Values estimated by a neural network for possibly hypothetical materials.

[ML-r²SCAN+rVV10] Ga6MnBi2 in P-62m: resistivity–mean free path product along the worst axis = 23 ×10⁻¹⁶ Ω m²
[ML-DFT (r2SCAN)] Sn₈Cu₂Sc₃Zr₄Hf₃ in P4/mmm: resistivity–mean free path product along the worst axis = 42 ×10⁻¹⁶ Ω m²
[ML-DFT (r2SCAN)] Zn₂In₆SiPd₄₈ in P6₃mc: resistivity–mean free path product along the worst axis = 17 ×10⁻¹⁶ Ω m²
[ML-DFT (r2SCAN)] In₃GaSr₃ in C2/m: resistivity–mean free path product along the worst axis = 83 ×10⁻¹⁶ Ω m²
[ML-DFT (r2SCAN)] CrPt₄Ca₂Sb₃ in P4̄m2: resistivity–mean free path product along the worst axis = 44 ×10⁻¹⁶ Ω m²
[ML-DFT (r2SCAN)] PtSn4-type Sn₄Ir: resistivity–mean free path product along the worst axis = 31 ×10⁻¹⁶ Ω m²
[ML-DFT (r2SCAN)] La2NiSi2 in Cmcm: resistivity–mean free path product along the worst axis = 57 ×10⁻¹⁶ Ω m²
[ML-DFT (r2SCAN)] NiMg₂Ca in Cmcm: resistivity–mean free path product along the worst axis = 17 ×10⁻¹⁶ Ω m²
[ML-DFT (r2SCAN)] Ag₃Rh₄Mn₂ in C2/m: resistivity–mean free path product along the worst axis = 25 ×10⁻¹⁶ Ω m²
[ML-DFT (r2SCAN)] PtRhFeZr in Pmmm: resistivity–mean free path product along the worst axis = 16 ×10⁻¹⁶ Ω m²
[ML-DFT (r2SCAN)] GaAg₂Ca₂ in C2/m: resistivity–mean free path product along the worst axis = 32 ×10⁻¹⁶ Ω m²
[ML-DFT (r2SCAN)] InPt₂Mg₈ in C2/m: resistivity–mean free path product along the worst axis = 19 ×10⁻¹⁶ Ω m²